Machine-learning estimates for known or invented materials

Compound  Symmetry  Case  Functional  Remark  Result
Ba2NiPd  #38  -  ML-r2SCAN meta-GGA  -  width of the energy range where the principal components of Re ε differ in sign 0.000 eV
MgBa2(SbO4)2  #15  -  ML-PBE0  -  V/N 15.6 Å^3/atom
Sc8PtGa2  #12  -  ML-r2SCAN meta-GGA  -  ν 0.306
Cs2Na2WO4  #12  -  ML-r2SCAN and HSE06  -  integrated IR intensity (strongest peak) 1058 km/mol
AgY(SeO4)2  P-3  -  ML-r2SCAN shifted to the HSE06 gap  -  real part of the refractive index at 589 nm with the electric field perpendicular to c 1.73
Ag3GaTe4  #156  -  ML-r2SCAN+rVV10  -  ε_2 at 5 eV excluding the intraband (Drude) term 8.7
Ni9Sn2Ga  #162  -  ML-r2SCAN meta-GGA  -  magnetic moment per atom 0.044 Bohr magnetons per atom
SrPd4As2  #65  -  ML-r2SCAN meta-GGA  -  T_lum (film thickness 10 nm) 33.2 %
Ba5YMg6  #51  -  ML-r2SCAN meta-GGA  -  single-crystal elastic constant C13 11 GPa
Cu5ZnO8  #216  -  ML-r2SCAN meta-GGA  -  T_Debye 522 K
LiNa2SbSe4  I-42m  -  ML-r2SCAN+rVV10  -  predicted direct band gap 1.61 eV
LaPd2Bi  #59  -  ML-r2SCAN meta-GGA  -  product of resistivity and mean free path 42.0 ×10⁻¹⁶ Ω m²
Fe4Ni12B  #229  -  ML-r2SCAN meta-GGA  -  single-crystal elastic constant C12 166 GPa
BaYHO2  #74  -  ML-r2SCAN + SOC  -  k-linear conduction-band spin-splitting coefficient 0.0000 eV Å
Ir2Ru7  #162  -  ML-r2SCAN meta-GGA  -  μ_0M 0.034 T
Rb2GeTe3  C2/m  -  ML-r2SCAN+rVV10  -  energy difference between the first and second conduction bands 0.82 eV
ordered Zn0.25Cd0.75O  #121  temperature: 300 K  ML-r2SCAN meta-GGA  -  ω at 50% κ_ph accumulation 48.9 cm^-1
HfMgZr3Be3O12  #42  -  ML-r2SCAN meta-GGA  -  hole-polaron binding energy E_b 335 meV
BaLa3Cu12Si2  #41  -  ML-r2SCAN meta-GGA  -  density 7.23 g/cm³
Zn4GaCo5Rh  Cmcm  -  ML-r2SCAN meta-GGA  -  imaginary relative permittivity (2nk) at 633 nm 20.9
trigonal CaSb2O6(10-11)/hexagonal BaAgP(0001) interface  -  -  ML-r2SCAN+rVV10 with HSE06 band edges  -  conduction band discontinuity ΔE_c (positive if higher in CaSb2O6) -0.46 eV
K6Cs3GaSb4  #194  Cs-on-Ga antisite defect  ML-HSE06 hybrid DFT  further charges may be stable  (0/1-) level's depth below the conduction band minimum 0.70 eV
Ta2TiNb6Pd27  #164  -  ML-r2SCAN meta-GGA  -  V/N 15.2 Å^3/atom
Ta4Mo5Pt  #123  -  ML-r2SCAN meta-GGA  -  V/N 16.5 Å^3/atom